ML-HSE06 + SOC gives the InxGa1−xAs (x = 0.125)–In0.4375Al0.125Ga0.4375As heterointerface on a (001) AlAs substrate (remark: this method failed a lab check) an electron barrier from the first layer into the second of -0.1 eV.
ML-r2SCAN with HSE06 band edges predicts that a lithium substitutional on calcium (Li_Ca) in CaSnO3 (space group No. 148) (remark: further charges may be stable) has a transition level above valence band (0/-1) of 1.3 eV.
an ML model of a dielectric-dependent hybrid + SOC gives KTa0.25Nb0.75O3/NaNbO3 on CaTi0.75Ge0.25O3(001) (remark: this method failed a lab check) a hole barrier from the first layer into the second of 0.1 eV.
an ML model of the study of adsorption in HSE06 (starting from r2SCAN's structures) gives the Ce3W4In4 (001) surface (space group No. 71) an adsorption energy of H by HSE06 of -0.6 eV.
ML-r2SCAN+rVV10 with HSE06 band edges gives ZrO2(110) (polar orthorhombic hafnia type) with a CoAl(110) overlayer an electron barrier of 1.9 eV.
ML-r2SCAN+rVV10 predicts that RbGeBr3 (space group No. 33) has an electron effective mass of 0.6 electron masses.
ML-r2SCAN predicts that the ThCoNiSn2 (001) surface (space group No. 10) has an adsorption energy of H by r2SCAN of -0.5 eV.
ML-r2SCAN+rVV10 with HSE06 band edges gives orthorhombic PdS2(001)/cubic SrTiO3(100) a valence offset (film less substrate) of 1.3 eV.
ML-r2SCAN predicts that Cs6Li4Pd9Pt6S20 (space group Fmmm) has an electronic permittivity of 6.8.
ML-r2SCAN+rVV10 with HSE06 band edges gives monoclinic ZrS3(001)/cubic SrTiO3(110), lattice match 2 a valence offset (film less substrate) of 0.3 eV.
ML-r2SCAN+rVV10 with HSE06 band edges gives Dy on Zn's site in Sr2ZnBiP (space group P21/m) (remark: further charges may be stable; 4f levels left out) a transition level above valence band (0/-1) of 0.8 eV.
ML-r2SCAN+U predicts that the Ca2IrWO6 (10-1) surface (space group No. 14) (from the bulk band edges) has an ionization energy of 4.3 eV.